Learned estimates of DFT results for real and hypothetical materials:

[ML-r2SCAN+rVV10] aluminum zirconium antimonide Al2ZrSb2 (No. 194): N(E_F) = 0.362 per eV per atom
[ML-r2SCAN] K2ZnGa2GeAu10 (No. 164): average interband ε₂ between 800 and 2500 nm = 30.6